Please note that all values here are machine-learned estimates of the indicated method's results, not actual calculations or measurements. Some random noise has been added.

Evaluating the pair binding energy (neutral defects, positive means attraction) for the Fe-Mn pair (Fe_i–Mn_i) in Si2N2O (Cmc2_1, orthorhombic) with ML-predicted HSE06 gives 2.38 eV.
Evaluating the segregation energy per dopant atom for an interface between Er3Si5 and Ge (100) containing the Hf_i defect (remark: an idealized interface) with ML-predicted r2SCAN gives -2.16 eV.
For Pd on Ge's site next to interstitial H in zinc-blende SiGe (F-43m, an ordered alloy), we find the ML-predicted HSE06 binding energy (positive if they attract) (between neutral defects) to be about 1.9 eV.
Estimated Eb (energy released on pairing) for neutral defects for the Hf_Y-F_O associate in cubic Y₂O₃ (Ia3̄) (ML-predicted HSE06): 0.6 eV.
As for Ir (111) deposited over nitrogen at 1/2 monolayer coverage on KCl (001) (remark: not checked against measurements), the relaxed work of separation (cost per unit area of detaching the film, with the impurity on the more favourable face) with ML-predicted r2SCAN comes out at 0.1 J/m2.
With exchange and correlation described by ML-predicted HSE06, the pair binding energy (energy cost of separating the pair) for neutral pair from neutral constituents for W_Al–C_La in rhombohedral LaAlO₃ is 1.8 eV.
At the ML-predicted r2SCAN level, the segregation energy (negative when the best interface site is more stable than a site inside the semiconductor) for ruthenium at an interstitial site at the interface of Ru on Si (110) (remark: an idealized interface) is about -3.4 eV.
The ML-predicted HSE06 value of the interstitial detachment energy (cost of moving the added interstitial far from the cluster, all species neutral) for Si containing an interstitial nitrogen atom attached to the TeV cluster is 3.9 eV.
The E_b for neutral pair from neutral constituents (energy cost of separating the pair) that ML-predicted HSE06 assigns to the complex formed by chromium at a substitutional site and a platinum interstitial (Cr_Ge–Pt_i) in diamond-cubic germanium (Fd-3m) is 1.5 eV.
Going by ML-predicted HSE06, the binding energy of the complex (neutral defects, positive = bound) for the Al_Cd–Br_Te center in zinc blende CdTe (F-43m) should be 0.15 eV.
According to ML-predicted HSE06, the pairing energy (neutral defects, energy released on pairing) for the Ti_Al–Ti_La complex in rhombohedral perovskite lanthanum aluminum oxide equals 0.4 eV.
Using ML-predicted HSE06, we find that the E<sub>bind</sub> (neutral defects, energy released on pairing) for Li on Ge's site next to interstitial Pt in zinc-blende SiGe (F-43m, an ordered alloy) is about 3.9 eV.
We consider Ge-site Pd complexed with a Hf interstitial in zinc-blende Si$_{0.5}$Ge$_{0.5}$ (F$\bar{4}$3m, cubic, modeled as an ordered alloy), for which the ML-predicted HSE06 binding energy (positive if they attract) (between neutral defects) is about 2.11 eV.
This section concerns a Ni–C defect pair (Ni(i)–C(i)) in zircon (ZrSiO4), whose complex binding energy (neutral pair from neutral constituents, > 0 is attractive) in ML-predicted HSE06 is about 4.26 eV.
